Approximate values from a learned model for materials that may not exist (not calculations)

[ML-HSE06] Cs6KNaMg4Te8 [P21/m]: estimated band gap = 2.9 eV
[ML-HSE06] ScCuS2 [P3]: estimated band gap = 1.9 eV
[ML-HSE06] Sr2AuGe2 [C2/m]: estimated band gap = 0.0 eV
[ML-HSE06] Cr6RhCl10 [P-1]: estimated band gap = 1.4 eV